Estimated by a model fitted to DFT

At the surrogate HSE06 level, the nearest-neighbour pair of an extra Cu atom between lattice sites and W on the Hf sublattice in monoclinic HfO2 (remark: shallow levels aren't counted) shows a transition level above valence band (-2/-3) of 5.36 eV.